Machine-learning estimates, not calculations

surrogate r2SCAN+rVV10 gives the Im-3m Fe(110)/R-3m CuInO2(01-12) interface (remark: this method failed a lab check: work of separation) a work of separation W_sep of 2.15 J m⁻².

surrogate r2SCAN+rVV10 predicts that the Fm-3m TaC(100)/Fm-3m DyH2(111) interface has a work of separation W_sep of 2.01 J m⁻².

surrogate r2SCAN+rVV10 gives the Pm-3m LaMg(110)/Pm-3m TbZn(110) interface a work of separation W_sep of 1.9 J m⁻².

surrogate r2SCAN+rVV10 predicts that the P42/mnm TaO2(101)/F-43m ZnSe(110) interface (remark: this method failed a lab check: work of separation) has a work of separation W_sep of 0.69 J m⁻².